The following values are all machine-learning estimates of the named functional's results, rather than calculations or measurements. Some random noise has been added.

We report the estimated HSE06 binding energy (positive if they attract) (between neutral defects) for a Cr-vacancy complex (Cr_Si–V_Si) in diamond cubic elemental silicon as about 2.5 eV.
Q: What is the estimated HSE06 binding energy (positive if they attract) (between neutral defects) for As on Si's site next to interstitial Co in zinc-blende SiGe (F-43m, an ordered alloy)? A: 0.4 eV.
The interstitial trapping energy obtained with estimated HSE06 for the complex formed when a single Cu interstitial joins the Te2V complex in Si-I (remark: all defects neutral) is 2.8 eV.
As for the Mo_{Ge}–Mo_{Ge} complex in α-germanium, the binding energy of the complex (energy released on pairing) for neutral pair from neutral constituents with estimated HSE06 comes out at about 1.5 eV.
Estimated neutral-interstitial binding energy for the complex formed when an extra Au atom between lattice sites joins a monovacancy with two Sb substituted in its first shell in diamond-cubic germanium (Fd$\bar{3}$m, cubic) (estimated HSE06): about 3.45 eV.
The complex binding energy for neutral pair from neutral constituents (energy cost of separating the pair) for Bi on Si's site next to interstitial Ag in diamond cubic Si (Fd-3m), according to estimated HSE06, is -0.32 eV.
Turning to the N interstitial held at a vacancy with one N on neighbouring lattice sites in Si, the estimated HSE06 attachment energy (one extra neutral interstitial joining a neutral cluster, positive if bound) amounts to about 4.4 eV.
The short answer is that the estimated HSE06 capture energy (drop in energy on adding one neutral interstitial to the neutral cluster) for a vacancy whose nearest neighbours include three Mg in diamond cubic Si (Fd-3m) with the O_i defect attached is 3.6 eV.
The estimated HSE06 data give the E_b (isolated defects minus complex) for neutral pair from neutral constituents for a substitutional Hf impurity paired with a substitutional Sr impurity in diamond cubic silicon (Fd3̄m) as 2.2 eV.
In this work, the E_b (neutral defects, > 0 is attractive) for the Li_Ge-Cu_i associate in α-Ge at the estimated HSE06 level is 1.5 eV.
